Estimates from a network trained on simulations for known or invented materials (not calculations):

[ML-r2SCAN] Pd₂AgZn₂ (P4/mbm, #127), (211) surface: *HCOO adsorption energy ΔE from r2SCAN = -1.66 eV
[ML-r2SCAN+rVV10] P212121 Ag2SiO3(010) on Fd-3m C(110) (remark: this method failed a lab check): work per unit area to separate the interface into two free surfaces = 2.16 J/m^2
[ML-r2SCAN] Nb₂WCo (P4/mmm, #123): elastic shear modulus = 81 GPa
[ML-r2SCAN] Au, isolated Ti impurity: solution energy relative to the elemental solute = -1.16 eV